Surrogate-model predictions

Q: What does surrogate HSE06 give for the H_i-N_i complex in polar orthorhombic HfO2?
A: The binding energy evaluated at the conduction band's bottom is 0.32 eV.

Task: estimate the ML-estimated HSE06 result for one Ga atom in place of a host Al atom in the first coordination shell of one Mn atom in place of a host Al atom in α-Al2O3 (R-3c).
Answer: stabilization energy of the pair in Ga_Al(0) + Mn_Al(-2) → Ga_Al–Mn_Al(-2) 0.14 eV

Task: estimate the surrogate HSE06 result for Sc in place of one Si atom next to Ti on the C site in 4H-SiC.
Answer: binding energy (positive if they attract) (Fermi level at the conduction band's bottom) 0.08 eV